Estimates, from a fitted model

For each compound: ML-estimated enthalpy of formation from the elements [eV/atom]; ML-estimated Debye temperature Θ_D [kelvins]; ML-estimated thermal conductivity [W/(cm K)]; ML-estimated atomic volume [Å³]; ML-estimated bulk modulus [gigapascals]
Zn0.9Ba0.1O (zinc barium oxide) = -1.91, 391, 0.054, 12.89, 127
LiHf2ReSe2S6 = -1.19, 234, 0.0183, 20.7, 48.1
Na2SrO2 (I4/mmm) = -2.15, 462, 0.062, 15.21, 66
CaFe2 intermetallic = 0.06, 329, 0.151, 17.24, 78
DyAlSe2 (dysprosium aluminum selenide) = -1.53, 228, 0.0232, 24.5, 49.8
RhBr3 = -0.59, 164, 0.0196, 25.5, 23.5
VW3 intermetallic = -0.07, 378, 1.27, 15.32, 278
CuHfF6 (copper hafnium fluoride) = -3.20, 260, 0.0234, 14.74, 18.5
MgNi2Cu = -0.13, 376, 0.86, 12.64, 122
Zn4Fe2Si2O11 = -2.19, 521, 0.0472, 10.82, 147
dimagnesium carbide (Mg2C) = -0.06, 795, 0.203, 13.51, 98
Ba4P3 (barium phosphide) = -1.22, 199, 0.0092, 33.1, 35.5
Mn2BeI6 (manganese beryllium iodide) = -0.74, 126, 0.0101, 35.5, 15.5
niobium triiodide (NbI3) = -0.63, 135, 0.0117, 32.9, 19.3
Cu8GeTe6 = -0.14, 211, 0.0112, 21.8, 57
CaSeO3 = -2.12, 381, 0.0217, 14.19, 61
MgCrH2O5 = -1.79, 442, 0.0319, 10.92, 43.2
Sc5Ge3 (scandium germanide) = -0.96, 427, 0.0356, 20.0, 91
Sr2ErBr7 (strontium erbium bromide) = -2.34, 155, 0.0062, 33.2, 21.9
BaPdO2 (barium palladium oxide) = -1.88, 253, 0.0345, 17.29, 76
FeAg intermetallic = 0.25, 276, 0.52, 14.88, 113
BiS0.9Se0.1I = -0.40, 136, 0.0065, 30.2, 23.6
Sm2As3Rh3F30 = -2.47, 231, 0.0127, 14.27, 23.1
bismuth selenochloride (BiSeCl) = -0.67, 149, 0.0098, 27.4, 30.0